* ordered Cd₀.₅Hg₀.₅S (P4̄m2), (112) facet: an ML model of the study of adsorption in HSE06+D4 (starting from r2SCAN's structures) adsorption energy of CO by HSE06+D4 -0.3 eV
* HoAl2 (Cmmm), (010) surface: ML-RPBE adsorption energy of N by RPBE -1.2 eV